Machine-learning estimates for real and hypothetical materials (not first-principles results):

compound & space group & theory & bulk modulus B$_0$ [GPa] \\
\hline
Y$_2$Ir$_3$Ge$_4$ & Cmce & ML-r2SCAN & 160 \\